Predictions of a model fitted to DFT for possibly hypothetical materials:

ML-r²SCAN run on ReRu on amorphous Al2O3 (remark: a learned potential made the glass; this method failed a lab check) finished: effective work function = 4.4 eV
ML-r²SCAN run on crystalline Zr3Mo on amorphous Al2O3 (remark: a learned potential made the glass; this method failed a lab check) finished: effective work function = 3.6 eV
ML-r²SCAN run on Ga3Zn on amorphous SiO2 (remark: a learned potential made the glass; this method failed a lab check) finished: effective work function = 4.1 eV
ML-r²SCAN run on Ba3Hf on amorphous SiO2 (remark: a learned potential made the glass; this method failed a lab check) finished: effective work function = 2.8 eV
ML-r²SCAN run on largely disordered AlBe on amorphous ZrO2 (remark: a learned potential made the glass; this method failed a lab check) finished: effective work function = 3.7 eV
ML-r²SCAN run on CaAl on amorphous HfO2 (remark: a learned potential made the glass; this method failed a lab check) finished: effective work function = 3.2 eV
ML-r²SCAN run on largely disordered LuZr on amorphous Al2O3 (remark: a learned potential made the glass; this method failed a lab check) finished: effective work function = 3.4 eV
ML-r²SCAN run on Mo3Tc on amorphous Al2O3 (remark: a learned potential made the glass; this method failed a lab check) finished: effective work function = 4.0 eV